Predictions of a model fitted to DFT for real and hypothetical materials (not simulated directly):

Compound, Space group, Theory, Result
Ca2SrBa5Si4O16, "C2, monoclinic", ML-r2SCAN, net moment 0.000 μB/atom
Pm-3m TiIr3(100) on F-43m GaP(110), -, ML-r2SCAN+rVV10, interface dipole 0.46 eV
WOBr3, "P4_2/mnm, tetragonal", ML-r2SCAN+rVV10, Debye temperature of the mean phonon frequency 370 K
Y2MnGaO5, Ima2, ML-r2SCAN+U, estimated least direct gap 1.43 eV
Zn3Cu2Zr, "P6_3/mmc, hexagonal", ML-r2SCAN, hydrostatic bulk modulus 127 GPa
AuPd3Y2, "R-3m, rhombohedral", ML-r2SCAN, highest plasma frequency 4.55 eV
Pd3ZnTi4, "P4/mmm, tetragonal", ML-r2SCAN, elastic constant (C11) 226 GPa
MoPb2O5, "C2/m, monoclinic", ML-r2SCAN, elastic constant (C13) 24 GPa